Surrogate-model predictions for materials that may not exist:

β-Y1.5In0.5O3/β-Al0.25In0.25Ga1.5O3 grown on β-Al0.75In0.5Ga0.75O3(−201) by an ML model of a dielectric-dependent hybrid with spin–orbit coupling (remark: this method failed a lab check) => valence-band offset (β-Y1.5In0.5O3 minus β-Al0.25In0.25Ga1.5O3) 0.08 eV
melt-quenched amorphous Si0.84Sc0.16O1.169N0.501 by ML-r2SCAN+rVV10 (remark: a learned potential made the glass) => formation energy -2.44 eV atom⁻¹
Li2FeGaF8 in P2/m by ML-HSE => ion-clamped dielectric constant 2.23
RbBaSbO4 in P212121, (210) slab by ML-r2SCAN+U => valence band maximum below the vacuum level 5.61 eV